Formula, Symmetry, Theory, Bulk modulus B0 [GPa]
ordered Cs1.5Na0.5BeF4, "P-3m1, No. 164", ML-r2SCAN, 32.2